ML estimates for materials that may not exist (not calculations).

hexagonal Ti(0001)/tetragonal CuGaS₂(110) interface, fit 2
functional: ML-r2SCAN+rVV10 with HSE06 band edges
remark: this method failed a lab check
E_c − E_F at the interface: 0.64 eV

AgAs₂Ca₃Te₃ (R3)
functional: ML-r2SCAN+rVV10
ω_p: 2.26 eV

HfN₁₂Nb₇ (Pm)
functional: ML-r2SCAN, quasi-harmonic to first order
average linear CTE at 300 K (r2SCAN): 6.6 ppm/°C

Bi₂CaO₄ (R3m)
functional: ML-r2SCAN+U and HSE06
total (electronic + ionic) dielectric constant: 24.7

non-crystalline Te₆₇Sb₂₅In₈
functional: ML-r2SCAN meta-GGA
remark: a learned potential made the glass
static k value: 40.5

In₃La₄V (Pmm2)
functional: ML-r2SCAN meta-GGA
shear modulus of elasticity: 21.1 GPa

cubic TaIr₃(111)/monoclinic Lu₂SiO₅(10-1)
functional: ML-r2SCAN+rVV10
remark: this method failed a lab check
work of separation: 1.60 J m⁻²

Fe₃RhY₂ (P6₃/mmc)
functional: ML-r2SCAN meta-GGA
predicted band-gap energy: 0.00 eV

HfPd₂S₆ (C2)
functional: ML-r2SCAN meta-GGA
high-frequency dielectric constant ε_∞ (r2SCAN): 12.6

PtB2S4O16 (P-1), (010) surface
functional: ML-r2SCAN meta-GGA
surface formation energy: 0.18 J m⁻²

AsCa₂PZn (C2/m)
functional: ML-r2SCAN meta-GGA
formation enthalpy: -1.14 eV atom⁻¹

a-Ni₈₇P₅Si₅B₃
functional: ML-r2SCAN meta-GGA
remark: a learned potential made the glass
ρ: 8.50 g/cm^3

Ga₂RuTe₄ (R-3m), (0001) surface plane
functional: ML-r2SCAN+rVV10
VBM depth below vacuum: 4.37 eV

INiO₆Ra (P312), at 300 K
functional: ML-r2SCAN meta-GGA
lattice contribution to thermal conductivity in the isotopically pure limit: 5.3 W/(m K)

AlCu₂InS₄ (I-4), Mg_Cu defect
functional: ML-r2SCAN with HSE06 band edges
remark: further charges may be stable
(+1/0) level relative to the valence band maximum: 2.01 eV

Cu₂Nb₃Sn (P-3m1)
functional: ML-r2SCAN meta-GGA
bulk modulus B_0: 162 GPa